ML-r2SCAN+rVV10 predicts that ML WSi2N4 on a Cu(110) electrode has an unrelaxed work of separation W_sep of 0.5 J/m^2.
ML-r2SCAN+rVV10 gives ML HfSe2 on an In(101) electrode an unrelaxed work of separation W_sep of 0.5 J/m^2.